Estimated by a model fitted to DFT

- orthorhombic Si2N2O, complex of the Ni_i defect and the W-on-Si substitution at nearest-neighbour separation: estimated HSE06 binding energy (positive if they attract) (W_Si(0) + Ni_i(0) → W_Si–Ni_i(0)) 0.81 eV
- fluorite CeO2, P_Ce-Li_i complex: estimated HSE06 binding energy (positive if they attract) (between neutral defects) 1.46 eV
- α-Al2O3, Cl on O's site next to interstitial N: ML-HSE06 (remark: shallow levels aren't counted) thermodynamic charge transition level (+1/0) from the valence band 3.01 eV
- hexagonal La2O3, Be substituting for La immediately neighbouring Fe at an interstitial site: estimated HSE06 (remark: shallow levels aren't counted) ε(-1/-2) − E_V 4.91 eV
- zinc-blende GaAs, Co atom at an interstitial site paired with a Cr interstitial: ML-estimated HSE06 binding energy of the neutral pair 0.39 eV
- baddeleyite-type HfO2, first-neighbour pair formed by an extra Li atom between lattice sites and Ta at a site normally held by Hf: ML-HSE06 binding energy (positive if they attract) (Fermi level at the host's own trapped hole's level) -0.13 eV
- CuAu-type InGaAs<sub>2</sub>, complex of a Mg substitutional on In and a vanadium interstitial defect, ordered alloy phase: ML-estimated HSE06 binding energy (positive if they attract) (Fermi level at the valence band's top) 1.07 eV
- 3C-GaP, one Mo atom in place of a host Ga atom adjacent to substitutional N on the P site: surrogate HSE06 equilibrium binding energy at mid-gap 0.41 eV